Estimates, from a fitted model

ML-estimated bandgap [eV]:
Cu0.65In0.9Se2.35 (copper indium selenide), 0.9
Dy2Cd0.99Sc0.01S4 (dysprosium cadmium scandium sulfide), 2.4
Na0.9Li0.1S2, 2.5
Cs2Ge6O15Ti (space group P21), 3.9
BaAg2SiSe4, 1.8
Co2.9Sc0.1O4 (cobalt scandium oxide), 1.5
K0.006Cu0.004Bi2Te2S, 0.29
Cs3Sb1.94P0.06Cl9 (space group Pnma), 2.9
Ba3.7Nd0.3As3 (barium neodymium arsenide), 0.8
Ba3Ti2O7 (barium titanium oxide), 3.6
CuHgTbSe3 (copper mercury terbium selenide), 1.4
Rh2O0.06Se2.94, 0.53
Tl2Sn0.9Ge0.1As2Se6, 1.1
CdGa4As4O, 1.2
Li3YO3 (lithium yttrium oxide), 6.2
BaAg1.99Na0.01GeS4, 2.0